Output of a DFT surrogate (not first-principles results)

HgBi2GeO6 [Pbcn] by ML-r²SCAN shifted to the HSE06 gap → refractive index in the long-wavelength limit 2.20
InCuSeS [I2_12_12_1] by ML-r²SCAN shifted to the HSE06 gap → refractive index in the long-wavelength limit 2.84
CsSb2 [C2/m] by ML-r²SCAN+rVV10 shifted to the HSE06 gap → refractive index in the long-wavelength limit 2.95
Sc4O5Br2 [P21] by ML-r²SCAN shifted to the HSE06 gap → refractive index in the long-wavelength limit 1.96
Mg2NbN3 [Cc] by ML-r²SCAN shifted to the HSE06 gap → refractive index in the long-wavelength limit 2.49
Zr2La2RbSbO10 [P4mm] by ML-r²SCAN shifted to the HSE06 gap → refractive index in the long-wavelength limit 1.90
Co2MnGe9I24 [Amm2] by ML-r²SCAN+U+rVV10 shifted to the HSE06 gap → refractive index in the long-wavelength limit 2.62
ULu2Na3Se6 [C2/m] by ML-r²SCAN+rVV10 shifted to the HSE06 gap → refractive index in the long-wavelength limit 2.52
SrCr(AsO4)2 [C2/m] by ML-r²SCAN+U shifted to the HSE06 gap → refractive index in the long-wavelength limit 1.95
Be2PbTl2F8 [R-3m] by ML-r²SCAN+rVV10 shifted to the HSE06 gap → refractive index in the long-wavelength limit 1.74
GeHg2ZnF8 [P2/m] by ML-r²SCAN shifted to the HSE06 gap → refractive index in the long-wavelength limit 1.71
Nb2NiPdSn2 [I-42d] by ML-r²SCAN shifted to the HSE06 gap → refractive index in the long-wavelength limit 5.00
Sr3FeSbO7 [I4mm] by ML-r²SCAN+U shifted to the HSE06 gap → refractive index in the long-wavelength limit 1.97
MoCr2O5 [Pnma] by ML-r²SCAN+U shifted to the HSE06 gap → refractive index in the long-wavelength limit 2.49
Bi2Ba3K3Sb [P31c] by ML-r²SCAN shifted to the HSE06 gap + SOC → refractive index in the long-wavelength limit 3.00
KLaMnC6N6 [P-31c] by ML-r²SCAN shifted to the HSE06 gap → refractive index in the long-wavelength limit 1.73